Estimates for ideal, clean interfaces

According to ML-estimated r2SCAN+rVV10, the Fe(100)/Y₃TaO₇(010) interface (remark: this method failed a lab check: work of separation) has an ideal work of separation (W_sep) of 0.7 J m-2.